Estimates, from a fitted model

For each compound: ML-estimated modulus of compression [gigapascals]; ML-estimated Debye temperature θ_D [kelvins]
V10Ge7: 148 476
Pr0.96Ce0.04: 29.0 148
Co3Os0.2C0.8: 244 413
GaH3 (gallane): 8.8 257
Pt8Co: 272 260
SrTiF6 (strontium hexafluorotitanate) (space group Fm-3m): 35.1 311
InNRu2: 198 348
K2SeI6: 14.0 113
Sr3Cr2(CuO4)3: 75 352
Mn2VSn: 104 347
Co3P0.18S0.82: 168 390
Mn5AgAs3: 67 268
AlBiSe3: 33.7 184
Na2VSiO5 (space group P4/nmm): 83 542
Hf0.94Ti0.06GeTe: 88 287
SrB2H8: 24.8 368
HfNbAs0.08Zr0.92Ti: 103 201
La3SiCd: 46.4 191
LaNi: 53 170
La(AsO3)3 (space group Cmcm): 81 363
GdIO: 38.1 199
Rb0.92Cs0.08H: 10.3 179
Ce2B3 (space group I-43d): 114 426
Rb2Ce(VO4)2: 44.6 292